# Learned estimates of DFT results for known or invented materials (not calculations)

According to ML-hybrid DFT (HSE06), RbCu2NpCl8 (space group P-1) has a predicted energy gap of 0.99 eV.
At the ML-r2SCAN+U level, Y2NiGeO6 (space group P2_1/c) shows a predicted energy gap of 4.06 eV.
According to ML-DFT (r2SCAN), a Sc/InP (100) stack has an interfacial energy of -3.19 J m⁻².
According to ML-r2SCAN+rVV10 with HSE06 band edges, P42/mnm MgF2(110) on Pnma Sr2Ge(001) has a band offset VBM(MgF2) − VBM(Sr2Ge) of -7.24 eV.